Values estimated by a neural network for real and hypothetical materials (not calculations):

- amorphous barium-germanium-selenium (20 at.% Ba, 30 at.% Ge and 50 at.% Se): ML-r2SCAN (remark: a learned potential made the glass) static relative permittivity ε_r 14.9
- amorphous La63Ba37 oxide: ML-r2SCAN (remark: a learned potential made the glass) static relative permittivity ε_r 21.5
- a-Mg0.84Zr0.08Zn0.08Ox: ML-r2SCAN (remark: a learned potential made the glass) static relative permittivity ε_r 11.6
- amorphous Si82Al13W5 oxide: ML-r2SCAN (remark: a learned potential made the glass) static relative permittivity ε_r 4.20
- a-La0.4Ti0.21Nb0.2Bi0.19O1.81: ML-r2SCAN (remark: a learned potential made the glass) static relative permittivity ε_r 24.6
- amorphous Zr46Ta24Hf19In11 oxide: ML-r2SCAN (remark: a learned potential made the glass) static relative permittivity ε_r 21.0
- amorphous Al83Bi17 oxide: ML-r2SCAN (remark: a learned potential made the glass) static relative permittivity ε_r 11.2
- amorphous Ge43Te43Se14: ML-r2SCAN (remark: a learned potential made the glass) static relative permittivity ε_r 25.8
- a-Te0.75Co0.11Ge0.09S0.05: ML-r2SCAN (remark: a learned potential made the glass) static relative permittivity ε_r 29.2
- a-Al0.66La0.28Sc0.06Ox: ML-r2SCAN (remark: a learned potential made the glass) static relative permittivity ε_r 13.9
- a-Ta0.59Al0.28Lu0.13O2.09: ML-r2SCAN (remark: a learned potential made the glass) static relative permittivity ε_r 14.3
- a-Lu0.92O0.08 (ρ = 2.385 g/cm³): ML-r2SCAN (remark: a learned potential made the glass) static relative permittivity ε_r 15.5
- a-Hf0.42Al0.34Zr0.2Ta0.04O1.85: ML-r2SCAN (remark: a learned potential made the glass) static relative permittivity ε_r 16.8
- amorphous Ta72B22Zr6 oxide: ML-r2SCAN (remark: a learned potential made the glass) static relative permittivity ε_r 15.6
- a-Ga0.9Ta0.1Ox: ML-r2SCAN (remark: a learned potential made the glass) static relative permittivity ε_r 11.9
- amorphous Sc45Al32La23 oxide: ML-r2SCAN (remark: a learned potential made the glass) static relative permittivity ε_r 17.9
- amorphous Si51Nb29Hf20 oxynitride with 29% N: ML-r2SCAN (remark: a learned potential made the glass) static relative permittivity ε_r 12.3
- a-S0.69Se0.15Ge0.1Ag0.06: ML-r2SCAN (remark: a learned potential made the glass) static relative permittivity ε_r 7.8
- a-Zr0.54Nb0.26Si0.2O2.13: ML-r2SCAN (remark: a learned potential made the glass) static relative permittivity ε_r 17.7
- a-Hf0.68La0.21Al0.11O1.84: ML-r2SCAN (remark: a learned potential made the glass) static relative permittivity ε_r 19.4
- a-Hf0.73Y0.13Mg0.09Al0.05O1.82: ML-r2SCAN (remark: a learned potential made the glass) static relative permittivity ε_r 18.3
- a-W0.65Ta0.22Zn0.13O2.63: ML-r2SCAN (remark: a learned potential made the glass) static relative permittivity ε_r 12.1
- a-Zr0.53Bi0.33Ba0.14O1.7: ML-r2SCAN (remark: a learned potential made the glass) static relative permittivity ε_r 21.8
- a-Te0.67Si0.27Mg0.06: ML-r2SCAN (remark: a learned potential made the glass) static relative permittivity ε_r 11.7
- amorphous silicon lutetium boron oxynitride (Si0.55Lu0.3B0.15O0.71N0.71): ML-r2SCAN (remark: a learned potential made the glass) static relative permittivity ε_r 9.7
- non-crystalline Si25Ba5.9B5.9O60N3.2: ML-r2SCAN (remark: a learned potential made the glass) static relative permittivity ε_r 6.00
- amorphous Si40H29C31 at 2.101 g/cm³: ML-r2SCAN (remark: a learned potential made the glass) static relative permittivity ε_r 7.9
- a-Nb0.66Y0.19Na0.15O2.01: ML-r2SCAN (remark: a learned potential made the glass) static relative permittivity ε_r 20.0
- amorphous Si75La15Ba10 oxide: ML-r2SCAN (remark: a learned potential made the glass) static relative permittivity ε_r 7.6
- amorphous Al62B22Si16 oxide: ML-r2SCAN (remark: a learned potential made the glass) static relative permittivity ε_r 6.49
- a-Zn0.83Hf0.17Ox: ML-r2SCAN (remark: a learned potential made the glass) static relative permittivity ε_r 14.3
- amorphous Zn57Si37Sn6 oxide: ML-r2SCAN (remark: a learned potential made the glass) static relative permittivity ε_r 9.0